amorphous Co50Ti27Fe23 (at.%) by ML-DFT-r2SCAN (remark: a learned potential made the glass; the modulus is about 15% above a fully relaxed glass's) → modulus of elasticity 144 GPa
C16H14Cl2N2O2 in P-1 by ML-r2SCAN+rVV10 → G 5.8 GPa
Lu2GeO5 in #14 by ML-DFT-r2SCAN → mean linear CTE at 300 K 5.7 ppm/K
amorphous (SiO2)0.802(Ta2O5)0.144(In2O3)0.054 by ML-DFT-r2SCAN (remark: a learned potential made the glass) → DC dielectric constant 6.54
CuAu (101) coating on PtSi (011) by ML-r2SCAN+rVV10 (remark: this method failed a lab check) → interfacial work of separation 2.41 J m⁻²
Sr8Cr3RhV4O24 in #2 by ML-r2SCAN+U → estimated band-gap energy 0.69 eV
ordered TbSe0.5S0.5 in #160 by ML-DFT-r2SCAN → formation enthalpy -2.21 eV/atom
BaHf0.75Ti0.25O3/K0.5Na0.5TaO3 on PbHfO3(001) by an ML model of a dielectric-dependent hybrid + spin-orbit coupling (remark: this method failed a lab check) → Ec(K0.5Na0.5TaO3) - Ec(BaHf0.75Ti0.25O3) -0.60 eV